Rough figures, taken from calculations and perturbed at random.

System: Nb on Hf's site next to Y on Hf's site in monoclinic HfO2 (P21/c); functional: approximate HSE06; binding energy (positive if they attract) (between neutral defects): 3.68 eV.
In approximate HSE06, the binding energy (positive if they attract) (between neutral defects) associated with the Hf_In-Zn_Ga associate in monoclinic IGZO (P2/m, monoclinic, ordered mixed crystal) is about 2.92 eV.
Within approximate HSE06, the binding energy (positive if they attract) (between neutral defects) for the Ca_Hf-Y_Hf associate in monoclinic hafnium oxide (remark: the host may rearrange around Ca_Hf–Y_Hf(0); the host may rearrange around Ca_Hf(0)) comes to about 1.13 eV.
The approximate HSE06 functional places the binding energy (positive if they attract) (between neutral defects) for the Nb_Ti-Vac_O associate in rutile titanium dioxide (remark: sensitive to the host's soft mode) at -0.33 eV.
Note that the approximate HSE06 binding energy (positive if they attract) (between neutral defects) for the B_Si-La_Hf associate in hafnon (hafnium silicate) is about 1.7 eV.
Within the approximate HSE06 approximation, the binding energy (positive if they attract) (between neutral defects) for Ge on Zr's site next to Mg on Zr's site in monoclinic ZrO2 (P21/c) (remark: the host may rearrange around Ge_Zr–Mg_Zr(0)) takes the value 0.39 eV.
If you need the binding energy (positive if they attract) (between neutral defects) for the Cu_Ga-H_i associate in cubic gallium arsenide, approximate HSE06 gives about 2.34 eV.
Next is the Si_Al-H_i associate in zinc-blende aluminum arsenide (F-43m, cubic), where approximate HSE06 puts the binding energy (positive if they attract) (between neutral defects) at about 1.81 eV.
Within the approximate HSE06 approximation, the binding energy (positive if they attract) (between neutral defects) for the Re_W-H_i associate in 2H-tungsten disulfide (remark: the donor level of Re_W is probably too deep) takes the value about 0.45 eV.
Property: binding energy (positive if they attract) (between neutral defects); system: C on N's site next to O on N's site in BN (F-43m); approximate HSE06 value: 5.46 eV.
The approximate HSE06 number for the binding energy (positive if they attract) (between neutral defects) of the F_O-N_O associate in α-quartz silica (remark: F_O–N_O(0) has rearranged away from the named sites; the host may rearrange around F_O(0)) is 5.71 eV.
The approximate HSE06 functional places the binding energy (positive if they attract) (between neutral defects) for the Zn_Ga-Li_i associate in beta-gallium oxide (C2/m, monoclinic) at about 4.0 eV.
Our approximate HSE06 estimate of the binding energy (positive if they attract) (between neutral defects) for the P_N-Vac_Ga associate in wurtzite gallium nitride (remark: P_N–v_Ga(0) can rearrange into a lower defect; P_N–v_Ga can rearrange into a lower defect) is about 2.20 eV.
The approximate HSE06 result for the binding energy (positive if they attract) (between neutral defects) of a vacancy of Te next to a vacancy of Zn in ZnTe (F-43m) (remark: v_Te can rearrange into a lower defect) is about 3.53 eV.
Checked the approximate HSE06 binding energy (positive if they attract) (between neutral defects) for a vacancy of O next to interstitial H in HfZrO4 (Pc, an ordered alloy) (remark: the atom fills the vacancy) and got 3.20 eV.
Approximate HSE06 binding energy (positive if they attract) (between neutral defects) for the Ga_Zn-Hf_In associate in monoclinic IGZO (P2/m, monoclinic, ordered mixed crystal): about -0.39 eV.
